crystal, space group, method, remark, result
C5H8N2O3, "P21, no. 4", ML-r2SCAN+U and HSE06, -, electronic permittivity 2.53
Ca5YWO5NF6, "P1, no. 1", ML-r2SCAN+rVV10, -, hole mass 8.1 m_e
Mg2NbB6, "P6/mmm, no. 191", ML-DFT-r2SCAN, -, bulk modulus 200 GPa
La3InS, "P21/m, no. 11", ML-r2SCAN+rVV10, -, formation energy -1.19 eV per atom
L21 MgNi2Sb, -, ML-PBEsol with spin–orbit coupling, -, phonon-limited resistivity at 300 K 20.7 μΩ cm
amorphous SiO2/HfO2 stack with an oxide layer whose cations are 75% promethium and 25% praseodymium, -, ML-DFT-r2SCAN, a learned potential made the glass; this method failed a lab check; the HfO2 is largely crystalline, threshold shift -0.570 V
Ba4BeO5, P21, ML-r2SCAN+U, -, hole mass 3.3 m_e
Ir5Ge, R32, ML-r2SCAN+rVV10, -, predicted band gap 0.00 eV